Within ML-r2SCAN+rVV10, amorphous Pt93Al7 oxide (remark: a learned potential made the glass) is found to have a formation energy of -1.12 eV/atom.